Values estimated by a neural network.

formula  method  remark  threshold-voltage change (ΔVTH) [V]
amorphous SiO₂/HfO₂ with a mixed-oxide dipole layer (75% Sc, 25% Ga)  ML-r2SCAN meta-GGA  a learned potential made the glass; this method failed a lab check; the HfO2 is largely crystalline  -0.092
amorphous SiO2/HfO2 with an oxide layer of 75% Zr and 25% Sm  ML-r2SCAN meta-GGA  a learned potential made the glass; this method failed a lab check; the HfO2 is largely crystalline  -0.192
amorphous SiO₂/HfO₂ with a mixed-oxide dipole layer (50% Bi, 50% Tb)  ML-r2SCAN meta-GGA  a learned potential made the glass; this method failed a lab check; the HfO2 is largely crystalline  -0.591
amorphous SiO₂/HfO₂ with a mixed-oxide dipole layer (75% Tb, 25% Sc)  ML-r2SCAN meta-GGA  a learned potential made the glass; this method failed a lab check; the HfO2 is largely crystalline  -0.359
amorphous SiO2/HfO2 with an oxide layer of 75% Sn and 25% Na  ML-r2SCAN meta-GGA  a learned potential made the glass; this method failed a lab check; the HfO2 is largely crystalline  -0.449
amorphous SiO₂/HfO₂ with a mixed-oxide dipole layer (50% Ag, 50% Ge)  ML-r2SCAN meta-GGA  a learned potential made the glass; this method failed a lab check; the HfO2 is largely crystalline  -0.710
amorphous SiO₂/HfO₂ with a dipole layer of Zr oxide (10.9×10¹⁴ cations/cm²)  ML-r2SCAN meta-GGA  a learned potential made the glass; this method failed a lab check; the HfO2 is largely crystalline  -0.091
amorphous SiO2/HfO2 with an oxide layer of 50% Sc and 50% Zr, at 3.6×10¹⁴ cations/cm²  ML-r2SCAN meta-GGA  a learned potential made the glass; this method failed a lab check; the HfO2 is largely crystalline  -0.088
amorphous SiO2/HfO2 with an oxide layer of 75% P and 25% Sc  ML-r2SCAN meta-GGA  a learned potential made the glass; this method failed a lab check; the HfO2 is largely crystalline  -0.395
amorphous SiO₂/HfO₂ with a dipole layer of Sn oxide (3.6×10¹⁴ cations/cm²)  ML-r2SCAN meta-GGA  a learned potential made the glass; this method failed a lab check; the HfO2 is largely crystalline  -0.016
amorphous SiO2/HfO2 with an oxide layer of 75% La and 25% Te  ML-r2SCAN meta-GGA  a learned potential made the glass; this method failed a lab check; the HfO2 is largely crystalline  -0.617
amorphous SiO₂/HfO₂ with a mixed-oxide dipole layer (50% Al, 50% Ac)  ML-r2SCAN meta-GGA  a learned potential made the glass; this method failed a lab check; the HfO2 is largely crystalline  -0.334
amorphous SiO₂/HfO₂ with a mixed-oxide dipole layer (75% W, 25% Sm)  ML-r2SCAN meta-GGA  a learned potential made the glass; this method failed a lab check; the HfO2 is largely crystalline  -0.257
amorphous SiO2/HfO2 with an oxide layer of 75% Ac and 25% Ba  ML-r2SCAN meta-GGA  a learned potential made the glass; this method failed a lab check; the HfO2 is largely crystalline  -0.826
amorphous SiO2/HfO2 with an oxide layer of 75% Ta and 25% Pb  ML-r2SCAN meta-GGA  a learned potential made the glass; this method failed a lab check; the HfO2 is largely crystalline  -0.377
amorphous SiO₂/HfO₂ with a mixed-oxide dipole layer (75% P, 25% C)  ML-r2SCAN meta-GGA  a learned potential made the glass; this method failed a lab check; the HfO2 is largely crystalline  -0.558